Output of a DFT surrogate.

| compound | space group | method | maximum on-site magnetic moment [Bohr magnetons] |
|---|---|---|---|
| SrLa7Mn4O8Te8 | Cm, #8 | ML-r2SCAN | 4.1 |
| TaMoMn3P5 | R3m, #160 | ML-r²SCAN+rVV10 | 2.90 |